Within ML-r²SCAN+rVV10, SrMg3SnSbAs3 (Cmcm, orthorhombic) is found to have a bulk modulus of 46 GPa.